Machine-learning estimates, not calculations

According to ML-predicted HSE06, K in place of one C atom paired with Zn replacing a C atom in 3C-SiC has a binding energy for K_C(0) + Zn_C(-1) → K_C–Zn_C(-1) of 1.77 eV.
At the ML-predicted HSE06 level, Mn on Hf's site next to interstitial O in HfO2 in Pca21 shows a binding energy for all-neutral constituents of 0.48 eV.
At the estimated HSE06 level, a nearest-neighbor pair of a Fe interstitial and a Bi atom occupying a Si site in silicon shows a binding energy for Bi_Si(+1) + Fe_i(0) → Bi_Si–Fe_i(+1) of 0.03 eV.
At the ML-estimated HSE06 level, a Na interstitial beside Zn substituting for Ga in beta-Ga2O3 in C2/m shows a binding energy of the +1 complex of 0.28 eV.
At the surrogate HSE06 level, substitutional cadmium on the indium sublattice paired with a V_In vacancy in bixbyite In2O3 shows a binding energy (positive if they attract) (Cd_In(0) + v_In(+2) → Cd_In–v_In(+2)) of 1.28 eV.
According to ML-HSE06, a Ba_Ga substitution next to C at a N site in wurtzite GaN has a pair binding energy for a Fermi level at mid-gap of -0.14 eV.
According to ML-HSE06, interstitial Li as a nearest neighbour of the Zn_Si substitutional defect in low quartz (SiO2) has a binding energy (positive if they attract) (Fermi level at mid-gap) of 2.82 eV.
According to estimated HSE06, interstitial F next to interstitial Mn in germanium has a fixed-charge binding energy for F_i(-1) + Mn_i(+2) → F_i–Mn_i(+1) of 0.94 eV.
At the estimated HSE06 level, a complex of a single Ti atom replacing Mo and Be occupying one Mo site at nearest-neighbour separation in bulk 2H-MoS2 shows a binding energy of the pair in charge state 0 of 0.63 eV.
According to surrogate HSE06, the nearest-neighbour configuration of Zr at a site normally held by Ge and C on the O sublattice in quartz-type GeO2 has a binding energy with pair and constituents neutral of -0.55 eV.
At the estimated HSE06 level, a nearest-neighbor pair of titanium in place of one aluminum atom and substitutional iron on the aluminum sublattice in α-Al2O3 shows a binding energy associated with Fe_Al(-1) + Ti_Al(0) → Fe_Al–Ti_Al(-1) of 0.32 eV.
At the surrogate HSE06 level, F at a site normally held by S as a nearest neighbour of a single Cl atom replacing S in 2H-WS2 in P63/mmc shows an association energy for Cl_S(0) + F_S(0) → Cl_S–F_S(0) of 0.68 eV.
At the estimated HSE06 level, a nearest-neighbor pair of Ge in place of one Hf atom and Ba on the Si site in HfSiO4 in I41/amd shows a fixed-charge binding energy (q = 0) of 1.6 eV.
According to ML-HSE06, a vacancy on the C sublattice with one Re atom in place of a host C atom as its nearest neighbour in diamond has a binding energy of the -2 complex of 10.38 eV.
At the ML-estimated HSE06 level, Ag substituting for Zn paired with interstitial Ga in InGaZnO4 in P2/m (an ordered alloy) shows a charge-neutral pair binding energy of 3.01 eV.
According to ML-predicted HSE06, a N_O substitution next to substitutional W on the Zr sublattice in monoclinic ZrO2 in P21/c has a complex binding energy for total charge 0 of 0.75 eV.
According to ML-HSE06, the Mo_Zn-Na_Zn complex in wurtzite ZnO in P63mc has a binding energy for Mo_Zn(+1) + Na_Zn(-1) → Mo_Zn–Na_Zn(0) of 0.55 eV.
According to ML-estimated HSE06, a pair made of vanadium in an interstitial position and a Re substitutional on B in zinc-blende boron nitride has an E_bind ((Re_B-vanadium_i) (q = 0) from Re_B (q = 0) + vanadium_i (q = 0), positive means attraction) of 2.98 eV.
According to estimated HSE06, a nearest-neighbor pair of a Si atom occupying a Zr site and Ca substituting for Hf in HfZrO4 in Pc (an ordered alloy) has a fixed-charge binding energy (q = -2) of 0.54 eV.
At the surrogate HSE06 level, the nearest-neighbour pair of Ca substituting for Ga and Ca on the Ga sublattice in zinc-blende GaAs shows a fixed-charge binding energy for Ca_Ga(-1) + Ca_Ga(-1) + 2 h⁺ → Ca_Ga–Ca_Ga(0) of -0.01 eV.
At the estimated HSE06 level, substitutional Zr on the Si sublattice beside Ga at a Si site in β-Si3N4 shows a E_B (neutral) of 0.08 eV.
According to surrogate HSE06, one C atom in place of a host La atom with C substituting for O as its nearest neighbour in A-La2O3 has a binding energy (positive if they attract) (between neutral defects) of 4.37 eV.
At the ML-predicted HSE06 level, the Al-on-Sn substitution immediately neighbouring Ca substituting for Sn in rutile SnO2 shows a complex binding energy for total charge -1 of 0.9 eV.
At the ML-predicted HSE06 level, substitutional Cd on the In site with a single Sr atom replacing Ga as its nearest neighbour in CuAu-type InGaAs2 (an ordered alloy) shows a neutral binding energy of 0.31 eV.